Zn3Pd3GeGa2 (No. 157)
functional: ML-r²SCAN
lowest plasma frequency: 5.25 eV

BaSc6Ga4N4 (No. 194), neutral missing N atom
functional: ML-r²SCAN
change of the net moment by a vacancy: 0.002 μB

LaMgGeGa2 (No. 119)
functional: ML-r²SCAN
elastic constant (C66): 39.9 GPa

PSeS3 (No. 14)
functional: ML-r2SCAN+rVV10
estimated least direct gap: 2.00 eV